ML-r2SCAN meta-GGA gives Lu7ScPb16O28 [P1] a shear modulus of 22.2 GPa.